Machine-learning estimates, not calculations

4H-carborundum, Al–Cl complex (Al_C–Cl_i) | ML-estimated DFT-HSE06 | pairing energy for (Al_C–Cl_i)′′ from Al_C′ + Cl_i′ (> 0 is attractive) 0.17 eV
HfO2 (Pca21), F on O's site next to Mo on Hf's site | ML-estimated DFT-HSE06 | pairing energy for (F_O–Mo_Hf)••• from F_O• + Mo_Hf•• (> 0 is attractive) -0.34 eV
tetragonal germanium(IV) oxide, In–Ni complex (InGe–NiGe) | ML-predicted DFT-HSE06 | pairing energy for (In_Ge–Ni_Ge)× from In_Ge× + Ni_Ge× (> 0 is attractive) 0.64 eV
monoclinic ZrO2 (P21/c), Ge on Zr's site next to P on O's site | estimated DFT-HSE06 | pairing energy for (Ge_Zr–P_O)••••• from Ge_Zr× + P_O••••• (> 0 is attractive) 2.17 eV
θ-Al2O3 (C2/m), N on O's site next to P on Al's site | estimated DFT-HSE06 | pairing energy for (N_O–P_Al)′′′ from N_O′ + P_Al′′ (> 0 is attractive) -0.53 eV
α-quartz SiO2 (P3221), Ba on Si's site next to interstitial Cu | ML-DFT-HSE06 | pairing energy for (Ba_Si–Cu_i)′ from Ba_Si′′ + Cu_i• (> 0 is attractive) 3 eV
beta-trisilicon tetranitride, Sb–Ta complex (SbSi–TaSi) | ML-estimated DFT-HSE06 | pairing energy for (Sb_Si–Ta_Si)′′ from Sb_Si′ + Ta_Si′ (> 0 is attractive) 0.81 eV
monoclinic gallium sesquioxide, Ca–Si complex (CaGa–SiGa) | ML-estimated DFT-HSE06 | pairing energy for Fermi level at the host's own trapped hole's level (> 0 is attractive) 0.12 eV